compound & symmetry & method & remark & highest optical phonon frequency at Γ [1/cm] \\
\hline
KZnAl3O6 & P-1 & ML-r²SCAN & without LO-TO splitting & 891 \\
Zn2Fe3AlO8 & R-3m & ML-r2SCAN+U & without LO-TO splitting & 695 \\
NiPdPt2O6 & Cmmm & ML-r2SCAN+U & without LO-TO splitting & 735 \\
AgPtO2 & C2/m & ML-r²SCAN & without LO-TO splitting & 635 \\